Approximate values from a learned model for known or invented materials

A neutral Zr monovacancy in Zr2GaPt2 (P4/mbm, tetragonal) (Zr-rich growth conditions) was studied in ML-r²SCAN, where its energy of formation equals 3.46 eV.
Within ML-r²SCAN, a neutral Mg monovacancy in LaMg3As3 (Pnma, orthorhombic) (Mg-rich growth conditions) is found to have an energy of formation of 2.87 eV.
Within ML-r²SCAN, a neutral W monovacancy in AlW3 (Fm-3m, cubic) (W-rich growth conditions) is found to have an energy of formation of 2.03 eV.
Within ML-r²SCAN, a neutral Cu monovacancy in Sc2CuRhO6 (P21/c, monoclinic) (Cu-rich growth conditions) is found to have an energy of formation of 2.37 eV.
Within ML-r²SCAN, a neutral N vacancy in Y2Hf6Ge2N5 (R-3m) (N-rich) is found to have an energy of formation of 3.82 eV.
Within ML-r²SCAN, a neutral Ce monovacancy in CeTiO4 (P2/c, monoclinic) (Ce-rich growth conditions) is found to have an energy of formation of 14.77 eV.
A neutral Sr monovacancy in SrScNi (Cmcm, orthorhombic) (Sr-rich growth conditions) was studied in ML-r²SCAN, where its energy of formation equals 1.58 eV.
Within ML-r²SCAN, a neutral Fe monovacancy in In2Fe6TeN3 (P4/nmm, tetragonal) (Fe-rich growth conditions) is found to have an energy of formation of -0.02 eV.
A neutral Se vacancy in Sn5SiSe4 (I4/m) (Se-rich) was studied in ML-r²SCAN, where its energy of formation equals 1.81 eV.
Within ML-r²SCAN, a neutral O vacancy in RaGdO2 (R-3m) (O-rich) is found to have an energy of formation of 6.78 eV.
A neutral Pt monovacancy in Ge4PtAl (P-1, triclinic) (Pt-rich growth conditions) was studied in ML-r²SCAN, where its energy of formation equals 3.22 eV.
Within ML-r²SCAN, a neutral O monovacancy in MgCoB4O8 (Fd-3m, cubic) (O-rich growth conditions) is found to have an energy of formation of 6.52 eV.
A neutral O monovacancy in Ag2Mg2O3 (R-3m, rhombohedral) (O-rich growth conditions) was studied in ML-r²SCAN, where its energy of formation equals 3.49 eV.
Within ML-r²SCAN, a neutral Sr monovacancy in Sr3RuO5 (P4/nbm, tetragonal) (Sr-rich growth conditions) is found to have an energy of formation of 5.10 eV.
A neutral Cu monovacancy in CuRhSn (I4/mmm, tetragonal) (Cu-rich growth conditions) was studied in ML-r²SCAN, where its energy of formation equals 0.51 eV.
Within ML-r²SCAN+rVV10, a neutral O monovacancy in Na4SnP6O18 (P1, triclinic) (O-rich growth conditions) is found to have an energy of formation of 3.72 eV.
A neutral O monovacancy in PrCd3O5 (R-3m, rhombohedral) (O-rich growth conditions) was studied in ML-r²SCAN, where its energy of formation equals 0.16 eV.
Within ML-r²SCAN+rVV10, a neutral Se monovacancy in Hg2CdTe2Se (Cmc21, orthorhombic) (Se-rich growth conditions) is found to have an energy of formation of 1.78 eV.
A neutral O monovacancy in Y2W3O12 (C2/c, monoclinic) (O-rich growth conditions) was studied in ML-r²SCAN, where its energy of formation equals 5.04 eV.
Within ML-r²SCAN, a neutral In monovacancy in Hf4Nb2Mo6In4SnSb (C2, monoclinic) (In-rich growth conditions) is found to have an energy of formation of 2.75 eV.
A neutral Li monovacancy in Li3Ni3Bi2Se (P63/mmc, hexagonal) (Li-rich growth conditions) was studied in ML-r²SCAN, where its energy of formation equals 0.90 eV.
Within ML-r²SCAN, a neutral Ni monovacancy in BaNi4O8 (P-3m1, trigonal) (Ni-rich growth conditions) is found to have an energy of formation of 4.56 eV.
A neutral Fe monovacancy in Fe3Al2Si4 (Cmcm, orthorhombic) (Fe-rich growth conditions) was studied in ML-r²SCAN, where its energy of formation equals 2.10 eV.
Within ML-r²SCAN, a neutral O monovacancy in Ba3NpO6 (C2/m, monoclinic) (O-rich growth conditions) is found to have an energy of formation of 4.60 eV.
A neutral Sn monovacancy in TiSn15S32 (R-3m, rhombohedral) (Sn-rich growth conditions) was studied in ML-r²SCAN, where its energy of formation equals 3.62 eV.
A neutral O vacancy in Ba6Zn3CuNi2O18 (Fmm2) (O-rich) was studied in ML-r²SCAN+U, where its energy of formation equals -0.32 eV.
A neutral Te monovacancy in BaYCuTeSe2 (Cmcm, orthorhombic) (Te-rich growth conditions) was studied in ML-r²SCAN, where its energy of formation equals 3.47 eV.
Within ML-r²SCAN, a neutral Li monovacancy in LiAg4Mg (Cmmm, orthorhombic) (Li-rich growth conditions) is found to have an energy of formation of 1.21 eV.
Within ML-r²SCAN, a neutral Hg vacancy in Cu2HgGeS4 (I-4) (Hg-rich) is found to have an energy of formation of 0.86 eV.
A neutral Si monovacancy in melilite-type Sr2ZnSi2O7 (Si-rich growth conditions) was studied in ML-r²SCAN, where its energy of formation equals 12.42 eV.
Within ML-r²SCAN, a neutral S vacancy in BaGa2GeS6 (P1) (S-rich) is found to have an energy of formation of 1.69 eV.
A neutral N vacancy in Y3ZnN (Pm-3m) (N-rich) was studied in ML-r²SCAN, where its energy of formation equals 4.52 eV.